Surrogate-model predictions

## hexagonal La2O3, Y on La's site next to interstitial Fe
ML-predicted HSE06 results
remark: shallow levels aren't counted
+2/+1 level relative to the VBM: 2.55 eV